{"compound": "Ta5Fe4Zn", "space_group": "P4/mmm", "method": "ML-DFT-r2SCAN", "plasmonic quality −ε1/ε2 at 633 nm": 0.00}
{"compound": "ThMn2Ga2", "space_group": "#139", "method": "ML-DFT-r2SCAN", "plasmonic quality −ε1/ε2 at 633 nm": 0.04}
{"compound": "Ca5In2", "space_group": "#72", "method": "ML-DFT-r2SCAN", "plasmonic quality −ε1/ε2 at 633 nm": 0.42}
{"compound": "BaVAu6", "space_group": "#123", "method": "ML-DFT-r2SCAN", "plasmonic quality −ε1/ε2 at 633 nm": 0.28}